These calculated values have been blurred a little, so none is exact

Compound; Space group; System; Functional; E_bind (Fermi level at the conduction band minimum, energy cost of separating the pair) [eV]
monoclinic HfO₂; P2₁/c; F-H pair (F(O)–Hᵢ); approximate hybrid DFT (HSE06); 0.61